ML-r2SCAN meta-GGA predicts that trigonal Ba2Ge2C3 (01-12) (space group P-3m1, No. 164) has a surface energy per unit area of 0.48 J m⁻².

ML-r2SCAN meta-GGA predicts that the (10-10) surface of Sr5Nb4O15 (space group P-3c1) has a surface energy per unit area of 1.03 J m⁻².

ML-r2SCAN+U gives hexagonal V3LaO9 (11-20) (space group P63/m, No. 176) a surface energy per unit area of 0.42 J m⁻².

ML-r2SCAN+rVV10 gives the (001) surface of CaLaI5 (space group Cmcm) a surface energy per unit area of 0.17 J m⁻².

ML-r2SCAN meta-GGA predicts that orthorhombic InCo2Tb2 (110) (space group Cmmm, No. 65) has a surface energy per unit area of 1.35 J m⁻².

ML-r2SCAN meta-GGA gives the (001) surface of Y2TiN2 (space group I4/mmm) a surface energy per unit area of 1.25 J m⁻².

ML-r2SCAN+U gives rhombohedral CaFe2C4O12 (10-10) (space group R-3, No. 148) a surface energy per unit area of 0.62 J m⁻².

ML-r2SCAN meta-GGA gives the (010) surface of GdGaNb2O6 (space group Ima2) a surface energy per unit area of 1.08 J m⁻².

ML-r2SCAN meta-GGA predicts that orthorhombic Sc4BS3 (110) (space group Cmmm, No. 65) has a surface energy per unit area of 1.46 J m⁻².

ML-r2SCAN meta-GGA gives orthorhombic NiHfSi (101) (space group Pnma, No. 62) a surface energy per unit area of 2.34 J m⁻².

ML-r2SCAN meta-GGA gives the (11-20) surface of Ca5Mg5Ag4Bi2 (space group P3m1) a surface energy per unit area of 0.72 J m⁻².

ML-r2SCAN meta-GGA predicts that orthorhombic InRh4As3 (110) (space group Imm2, No. 44) has a surface energy per unit area of 1.25 J m⁻².